{"formula": "CuPd(110) on LaInO3(100) (orthorhombic perovskite structure)", "xc": "ML-r2SCAN+rVV10", "remark": "this method failed a lab check", "θc [deg]": 102}
{"formula": "Hf(0001) on NbC(110) (rock salt structure)", "xc": "ML-r2SCAN+rVV10", "remark": "this method failed a lab check", "θc [deg]": 1}
{"formula": "NiAl (110)/N-terminated MoN (11−20) (δ-MoN type)", "xc": "ML-r2SCAN+rVV10", "remark": "this method failed a lab check", "θc [deg]": 96}
{"formula": "TiAl (101)/TiSi (210) (FeB type)", "xc": "ML-r2SCAN+rVV10", "remark": "this method failed a lab check", "θc [deg]": 57}
{"formula": "Pb (001)/Ta2O5 (111) (B-type pentoxide type)", "xc": "ML-r2SCAN+rVV10", "remark": "this method failed a lab check", "θc [deg]": 100}
{"formula": "Co (0001)/Ca-terminated CaSnO3 (010) (orthorhombic perovskite type)", "xc": "ML-r2SCAN+rVV10", "remark": "this method failed a lab check", "θc [deg]": 122}
{"formula": "Cu3Au (111)/Sc2O3 (110) (bixbyite type)", "xc": "ML-r2SCAN+rVV10", "remark": "this method failed a lab check", "θc [deg]": 112}
{"formula": "Cu (001)/TiO2 (001) (anatase structure)", "xc": "ML-r2SCAN+rVV10", "remark": "this method failed a lab check", "θc [deg]": 114}
{"formula": "Co (0001)/KBr (110) (rock salt type)", "xc": "ML-r2SCAN+rVV10", "remark": "this method failed a lab check", "θc [deg]": 143}
{"formula": "W (110)/Ni2B (101) (CuAl2 type)", "xc": "ML-r2SCAN+rVV10", "remark": "this method failed a lab check", "θc [deg]": 69}
{"formula": "CuPd (110)/GeO2 (101) (rutile structure)", "xc": "ML-r2SCAN+rVV10", "remark": "this method failed a lab check", "θc [deg]": 104}
{"formula": "Ni (001)/Y2SiO5 (001) (X2 oxyorthosilicate type)", "xc": "ML-r2SCAN+rVV10", "remark": "this method failed a lab check", "θc [deg]": 122}
{"formula": "Co (0001)/Mo2N (101) (anti-anatase type)", "xc": "ML-r2SCAN+rVV10", "remark": "this method failed a lab check", "θc [deg]": 65}
{"formula": "TiAl(101) on YOF(0001) (rhombohedral oxyfluoride structure)", "xc": "ML-r2SCAN+rVV10", "remark": "this method failed a lab check", "θc [deg]": 137}
{"formula": "AgMg (110)/HfSi2 (101) (C49 type)", "xc": "ML-r2SCAN+rVV10", "remark": "this method failed a lab check", "θc [deg]": 32}
{"formula": "Na(110) on V-ended V3Si(111) (A15 structure)", "xc": "ML-r2SCAN+rVV10", "remark": "this method failed a lab check", "θc [deg]": 0}
{"formula": "Cu3Au(111) on Al-ended LiAlO2(101) (γ-LiAlO2 structure)", "xc": "ML-r2SCAN+rVV10", "remark": "this method failed a lab check", "θc [deg]": 105}
{"formula": "Sn (100)/ZrC (110) (rock salt type)", "xc": "ML-r2SCAN+rVV10", "remark": "this method failed a lab check", "θc [deg]": 0}
{"formula": "TiAl (101)/Zr-terminated CaZrO3 (010) (orthorhombic perovskite type)", "xc": "ML-r2SCAN+rVV10", "remark": "this method failed a lab check", "θc [deg]": 100}
{"formula": "TiN (001)/NbC (001) (rock salt type)", "xc": "ML-r2SCAN+rVV10", "remark": "this method failed a lab check", "θc [deg]": 103}
{"formula": "Cu(111) on Ti-ended Ti2AlC(0001) (211 MAX structure)", "xc": "ML-r2SCAN+rVV10", "remark": "this method failed a lab check", "θc [deg]": 0}
{"formula": "Ga (010)/Sc2Si2O7 (111) (thortveitite type)", "xc": "ML-r2SCAN+rVV10", "remark": "this method failed a lab check", "θc [deg]": 121}
{"formula": "Ru (0001)/MoB2 (01−12) (rhombohedral MoB2 type)", "xc": "ML-r2SCAN+rVV10", "remark": "this method failed a lab check", "θc [deg]": 71}
{"formula": "Pt (111)/TiO2 (101) (rutile structure)", "xc": "ML-r2SCAN+rVV10", "remark": "this method failed a lab check", "θc [deg]": 118}
{"formula": "Na (110)/Hf-terminated SrHfO3 (010) (orthorhombic perovskite type)", "xc": "ML-r2SCAN+rVV10", "remark": "this method failed a lab check", "θc [deg]": 0}
{"formula": "Sb (0001)/MoO2 (010) (tugarinovite type)", "xc": "ML-r2SCAN+rVV10", "remark": "this method failed a lab check", "θc [deg]": 80}
{"formula": "Tl (0001)/Ga-terminated Ti2GaC (0001) (211 MAX type)", "xc": "ML-r2SCAN+rVV10", "remark": "this method failed a lab check", "θc [deg]": 0}
{"formula": "CuAu(101) on MgTiO3(0001) (ilmenite structure)", "xc": "ML-r2SCAN+rVV10", "remark": "this method failed a lab check", "θc [deg]": 114}
{"formula": "Ag (111)/LaPO4 (010) (monazite type)", "xc": "ML-r2SCAN+rVV10", "remark": "this method failed a lab check", "θc [deg]": 127}
{"formula": "Co (0001)/Nb2C (0001) (anti-CdI2 type)", "xc": "ML-r2SCAN+rVV10", "remark": "this method failed a lab check", "θc [deg]": 13}
{"formula": "Rh (111)/Si-terminated La2SiO5 (010) (X1 oxyorthosilicate type)", "xc": "ML-r2SCAN+rVV10", "remark": "this method failed a lab check", "θc [deg]": 126}
{"formula": "La (001)/V-terminated VB2 (0001) (aluminium diboride type)", "xc": "ML-r2SCAN+rVV10", "remark": "this method failed a lab check", "θc [deg]": 0}